Machine-learning estimates, not calculations

Crystal, Theory, Remark, Interfacial work of separation [J/m^2]
TaN(100) [Fm-3m]/ZrSi2(021) [Cmcm] interface, surrogate r2SCAN+rVV10, -, 2.1
K2SO4(100) [Pnma]/CaI2(0001) [P-3m1] interface, surrogate r2SCAN+rVV10, -, 0.2
Cr2AlC(0001) [P6_3/mmc]/ScPd3(111) [Pm-3m] interface, surrogate r2SCAN+rVV10, -, 4.6
YCu5(0001) [P6/mmm]/MgO2H2(0001) [P-3m1] interface, surrogate r2SCAN+rVV10, this method failed a lab check: work of separation, 0.9
HoTl(110) [Pm-3m]/BaI2(001) [Pnma] interface, surrogate r2SCAN+rVV10, this method failed a lab check: work of separation, 0.6
CoGa(111) [Pm-3m]/Os(10-10) [P6_3/mmc] interface, surrogate r2SCAN+rVV10, -, 5.1
film of Rh(001) on YVO4(110) (zircon type), surrogate r2SCAN+rVV10, this method failed a lab check: a work of adhesion's change between two substrates, 1.3
RhTe(10-10) [P6_3/mmc]/AuZn(111) [Pm-3m] interface, surrogate r2SCAN+rVV10, -, 1.5
Pm-3m Ni3Ge(111) on P63/mmc PdTe(0001), surrogate r2SCAN+rVV10, -, 2.4
TiGe2(111) [Fddd]/Li2Te(111) [Fm-3m] interface, surrogate r2SCAN+rVV10, this method failed a lab check: work of separation, 0.4
In(101) [I4/mmm]/Na2Te(110) [Fm-3m] interface, surrogate r2SCAN+rVV10, this method failed a lab check: work of separation, 0.4
TiAl3(101) [I4/mmm]/Ti3O(10-11) [P-31c] interface, surrogate r2SCAN+rVV10, -, 3.7
BaNb4O6(001) [P4/mmm]/TaN(11-20) [P-62m] interface, surrogate r2SCAN+rVV10, -, 1.9
I4/mmm Pa(101) on P63/mmc Tb(0001), surrogate r2SCAN+rVV10, -, 3
Li(100) [Im-3m]/Y2Ge2O7(001) [P4_32_12] interface, surrogate r2SCAN+rVV10, this method failed a lab check: work of separation, 1.2
film of Ce(001) on Na2O(110) (antifluorite type), surrogate r2SCAN+rVV10, this method failed a lab check: a work of adhesion's change between two substrates, 1.5
Cmcm TaB(001) on P4/nmm BaHfN2(001), surrogate r2SCAN+rVV10, this method failed a lab check: work of separation, 2
film of Ag(001) on TaC(001) (rock salt type), surrogate r2SCAN+rVV10, "this method has passed no lab check, and failed one on pairs that react", 1.7
SrIn2O4(100) [Pnma]/InGaO3(0001) [P6_3/mmc] interface, surrogate r2SCAN+rVV10, -, 2.3
TiAl(101) on B-ended ScB2(0001) (aluminium diboride structure), surrogate r2SCAN+rVV10, "this method has passed no lab check, and failed one on pairs that react", 5.6
TbZn(110) [Pm-3m]/ZnGa2O4(100) [Fd-3m] interface, surrogate r2SCAN+rVV10, this method failed a lab check: work of separation, 3.3
ThO2(110) [Fm-3m]/Sr3As4(010) [Fdd2] interface, surrogate r2SCAN+rVV10, -, 0.9
Ag3Sn(100) [Pmmn]/ZrSe2(0001) [P-3m1] interface, surrogate r2SCAN+rVV10, this method failed a lab check: work of separation, 0.6
Gd2BiO2(103) [I4/mmm]/PdCu3(110) [Pm-3m] interface, surrogate r2SCAN+rVV10, -, 1.7
RbLuS2(0001) [R-3m]/YTaO4(010) [P2/c] interface, surrogate r2SCAN+rVV10, -, 0.3
AuSn(10-10) [P6_3/mmc]/Co(111) [Fm-3m] interface, surrogate r2SCAN+rVV10, -, 2.3
film of CoAl(110) on NbB(010) (CrB type), surrogate r2SCAN+rVV10, "this method has passed no lab check, and failed one on pairs that react", 4.2
Mo(110) [Im-3m]/KAuO2(011) [Pmmm] interface, surrogate r2SCAN+rVV10, this method failed a lab check: work of separation, 3.7
PtGe2(010) [Pnnm]/ScAl3(111) [Pm-3m] interface, surrogate r2SCAN+rVV10, -, 2.2
Pbcn V2C(110) on R-3m GaGeTe(0001), surrogate r2SCAN+rVV10, this method failed a lab check: work of separation, 2.3
CsGeI3(11-20) [R3m]/Ba3SiO5(112) [I4/mcm] interface, surrogate r2SCAN+rVV10, -, 0.3
ScAs(100) [Fm-3m]/PbSb2O6(10-12) [P-31m] interface, surrogate r2SCAN+rVV10, this method failed a lab check: work of separation, 1.5